ML estimates for possibly hypothetical materials.

[ML-r2SCAN meta-GGA] ordered Ta0.5Nb0.5O2 [Pnma]: B0 = 203 GPa
[ML-r2SCAN with HSE06 band edges] ordered CuGa0.5Al0.5O2 [P-3m1], magnesium-on-aluminum substitution (MgAl), at the chemical potential limit most favorable to the defect (remark: further charges may be stable): midgap formation energy = -0.16 eV